Estimated by a model fitted to DFT

We ran ML-r2SCAN+rVV10 on C2/m As2Te3(001) grown on Pnma MoO3(100) and found that its work of separation is 0.3 J/m².
We ran ML-r2SCAN+rVV10 on Pnma NiGe(001) on P4/mmm MnIr(110) and found that its work of separation is 3.5 J/m².
When Fm-3m CaF2(111) grown on P212121 BeO2H2(001) is calculated with ML-r2SCAN+rVV10, the work of separation is 0.4 J/m².
We ran ML-r2SCAN+rVV10 on R-3m KPrO2(10-14) grown on I-42m Cu2WS4(001) and found that its work of separation is 0.5 J/m².